| Formula | Symmetry | System | Method | Remark | Result |
|---|---|---|---|---|---|
| BaSiN₂(010) [Cmce] with a Si₃N₄(101̄0) [P31c] overlayer | - | - | ML-r2SCAN+rVV10 | this method failed a lab check | ideal work of separation (W_sep) 1.96 J/m^2 |
| Ca₄Ge₄S₉O₃ | I4̄m2 | - | ML-DFT (r2SCAN) | - | static dielectric constant ε0 10.6 |
| Hf3V6InC5 | P2221 | (131) surface | ML-DFT (r2SCAN) | - | workfunction 3.85 eV |
| V₃Pt/CdSe(0001) stack | - | - | ML-DFT (r2SCAN) | - | interface energy 0.93 J/m^2 |
| cesium cadmium tin telluride Cs₂CdSnTe₄ | I4̄2m | (110) slab | an ML model of the study of adsorption in HSE06 (starting from r2SCAN's structures) | - | Ead of S using HSE06 0.41 eV |
| Sc5CoRh4 | P4/mmm | - | ML-DFT (r2SCAN) | - | K0 139 GPa |
| GdSb5MnGe5Te15 | Cm | - | ML-r2SCAN+rVV10 | - | estimated energy band gap 0.63 eV |
| amorphous In47Sn30Ga23 oxide | - | - | ML-r2SCAN+rVV10 | a learned potential made the glass | energy of formation from the elements -1.82 eV atom⁻¹ |
| In₀.₁₂₅Al₀.₃₁₂₅Ga₀.₅₆₂₅Sb–AlAs₀.₄₃₇₅P₀.₃₁₂₅Sb₀.₂₅ heterointerface grown on InP(001) | - | - | ML-HSE06 + SOC | this method failed a lab check | conduction band step from In₀.₁₂₅Al₀.₃₁₂₅Ga₀.₅₆₂₅Sb to AlAs₀.₄₃₇₅P₀.₃₁₂₅Sb₀.₂₅ -0.37 eV |
| titanium tantalum tin oxide Ti₁₃Ta₈Sn₃O₃ | R3̄m | (101̄4) slab | ML-DFT (r2SCAN) | - | E_surf 2.11 J/m^2 |
| Al(001) in contact with SrO-ended SrTiO₃(001) | - | - | ML-r2SCAN+rVV10 with HSE06 band edges | - | Schottky barrier height for electrons 0.09 eV |
| Y₂Cu₁₆Zn intermetallic | R3m | (0001) slab | ML-DFT (r2SCAN) | - | E_surf 1.49 J/m^2 |